These calculated values have been blurred a little, so none is exact

Compound; Symmetry; System; Theory; Result
alpha-Al2O3; -; Mg on Al's site next to Si on Al's site; approximate HSE06; E_B (neutral) 7.37 eV
monoclinic HfO2; P21/c; nearest-neighbour pair of one Ba atom in place of a host Hf atom and the Ti-on-Hf substitution; approximate HSE06; transition level above valence band (-2/-3) 4.76 eV